Crystal & Functional & Remark & Static relative permittivity ε$_r$ \\
\hline
amorphous Si69La31 oxide & ML-DFT (r2SCAN) & a learned potential made the glass & 9.5 \\
amorphous Ge38Se38Te24 & ML-DFT (r2SCAN) & a learned potential made the glass & 15.8 \\
amorphous C56La44 oxide & ML-DFT (r2SCAN) & a learned potential made the glass & 14.1 \\
glassy 73.2SnO$_2$·9.3In$_2$O$_3$·9.8WO$_3$·7.7ZnO & ML-DFT (r2SCAN) & a learned potential made the glass & 15.1 \\
glassy Zn$_{0.49}$Hf$_{0.38}$B$_{0.13}$O$_{0.753}$N$_{0.461}$ & ML-DFT (r2SCAN) & a learned potential made the glass & 17.2 \\
glassy 61.1ZnO·23.6In$_2$O$_3$·15.3Al$_2$O$_3$ & ML-DFT (r2SCAN) & a learned potential made the glass & 12.9 \\
glassy 34La$_2$O$_3$·58.2SrO·7.8Ta$_2$O$_5$ & ML-DFT (r2SCAN) & a learned potential made the glass & 20.1 \\
amorphous In68Ga15Zn11Al6 oxide & ML-DFT (r2SCAN) & a learned potential made the glass & 14.9 \\
glassy 88.9HfO$_2$·11.1Y$_2$O$_3$ & ML-DFT (r2SCAN) & a learned potential made the glass & 19.3 \\
non-crystalline W$_{72}$Si$_{28}$ (mass density 2.624 g cm⁻³) & ML-DFT (r2SCAN) & a learned potential made the glass & 18.0 \\
amorphous La75P25 oxide & ML-DFT (r2SCAN) & a learned potential made the glass & 19.7 \\
glassy 29.3Ta$_2$O$_5$·44.3HfO$_2$·13.6Sc$_2$O$_3$·12.9SrO & ML-DFT (r2SCAN) & a learned potential made the glass & 18.4 \\